Estimated by a model fitted to DFT

Within ML-estimated HSE06, a complex of Ni substituting for Ca and an extra Mn atom between lattice sites at nearest-neighbour separation in fluorite CaF2 is found to have a binding energy (positive if they attract) (Ni_Ca(-2) + Mn_i(-1) → Ni_Ca–Mn_i(-3)) of 0.62 eV. Within ML-predicted HSE06, As at a site normally held by In in the first coordination shell of Ti occupying one In site in CuAu-type InGaAs2 (an ordered alloy) is found to have a pair binding energy at total charge +1 of 0.19 eV. Within ML-HSE06, the P_i defect immediately neighbouring the Co_i defect in zinc-blende GaP is found to have a E_B (neutral) of 1.81 eV. Within ML-HSE06, boron replacing a silicon atom next to hafnium on the silicon site in low quartz (SiO2) is found to have a fixed-charge binding energy for B_Si(+1) + Hf_Si(0) → B_Si–Hf_Si(+1) of 0.59 eV. A vanadium interstitial neighboring Mg substituting for C in 3C-silicon carbide (space group F4̄3m, No. 216) was studied in estimated HSE06 (remark: shallow levels aren't counted), where its transition level above valence band (+2/+1) equals 0.65 eV. Within surrogate HSE06, the Ge_Ga substitutional defect as a nearest neighbour of Br on the O sublattice in monoclinic Ga2O3 (remark: shallow levels aren't counted) is found to have a thermodynamic +2/0 level above the valence band of 4.06 eV. Diffusing Pd interstitials carrying total charge +2 in YF3 (space group Pnma) (orthorhombic) was studied in ML-predicted r2SCAN, where its diffusion barrier equals 1.68 eV. Within ML-HSE06, Cl replacing a Ge atom paired with a K atom at an interstitial site in diamond-cubic Ge is found to have a binding energy for all-neutral constituents of 1.12 eV. Ti substituting for Hf and the C-on-Zr substitution on neighbouring sites in HfZrO4 (space group Pc) (an ordered alloy) was studied in ML-predicted HSE06, where its defect-pair binding energy for C_Zr(+2) + Ti_Hf(0) → C_Zr–Ti_Hf(+2) equals 0.66 eV. The first-neighbour pair formed by Be on the Sn sublattice and the B_Sn substitutional defect in alpha-SnO (space group P4/nmm) was studied in ML-predicted HSE06, where its charge-conserving binding energy for B_Sn(0) + Be_Sn(0) → B_Sn–Be_Sn(0) equals 0.39 eV. A beryllium interstitial beside substitutional lithium on the magnesium sublattice in periclase (MgO) was studied in ML-HSE06, where its equilibrium binding energy at the valence band's top equals 1.26 eV. Interstitial Ni atoms, q = +3 in zircon, ZrSiO4 was studied in ML-predicted HSE06, where its migration barrier equals 0.58 eV. Within estimated r2SCAN, the P_Ga–V_Ga complex, q = -1 in GaAs (space group F-43m) (zinc-blende) is found to have a hopping barrier for long-range diffusion of 2.72 eV. The 1NN complex of substitutional P on the Ge site with Au on the Si sublattice in zinc-blende SiGe (an ordered alloy) was studied in ML-predicted HSE06 (remark: shallow levels aren't counted), where its transition level above valence band (-1/-2) equals 1.06 eV. Within ML-predicted HSE06, a complex of Mo on the In sublattice and H at an interstitial site at nearest-neighbour separation in bixbyite In2O3 (remark: shallow levels aren't counted) is found to have a transition level for +4/+3 relative to the VBM of 1.32 eV. The As_Ga-V_Ga complex in hexagonal GaN was studied in surrogate HSE06 (remark: shallow levels aren't counted), where its +2/+1 charge-state transition energy above the VBM equals 0.42 eV. Within surrogate HSE06, a nearest-neighbor pair of an antimony atom occupying an aluminum site and nitrogen at an oxygen site in α-Al2O3 (space group R-3c) is found to have a reaction energy gain for N_O(+2) + Sb_Al(+2) → N_O–Sb_Al(+4) of -1.19 eV. Within ML-estimated HSE06, the nearest-neighbour pair of substitutional Zn on the Si site and the Sn-on-Si substitution in β-Si3N4 is found to have a binding energy associated with Sn_Si(0) + Zn_Si(-1) → Sn_Si–Zn_Si(-1) of 0.09 eV. Within ML-estimated HSE06, the Cl_O-Mg_Al complex in rhombohedral LaAlO3 (space group R-3c) is found to have a binding energy evaluated at mid-gap of 0.42 eV. Cr at an interstitial site as a nearest neighbour of an empty S lattice site in 2H-WS2 (space group P63/mmc) was studied in ML-predicted HSE06 (remark: shallow levels aren't counted), where its transition level below conduction band (+1/0) equals 0.78 eV. Within ML-estimated r2SCAN, diffusing Ti interstitials in charge state -1 in Si (space group Fd-3m) (diamond-cubic) is found to have a kinetic barrier to long-range diffusion of 1.73 eV. Within ML-estimated HSE06, a Cl_O substitution next to Fe replacing a Ti atom in tetragonal SrTiO3 is found to have a binding energy (positive if they attract) (Cl_O(+1) + Fe_Ti(-2) → Cl_O–Fe_Ti(-1)) of 0.33 eV. B on Ti's site next to N on O's site in rutile TiO2 (space group P42/mnm) was studied in ML-estimated HSE06, where its complex binding energy, B_Ti(-1) + N_O(+7) → B_Ti–N_O(+6) equals 2.09 eV. Na on Ga's site next to interstitial Mn in InGaZnO4 (space group P2/m) (an ordered alloy) was studied in ML-estimated HSE06, where its binding energy of the neutral pair equals 5.36 eV.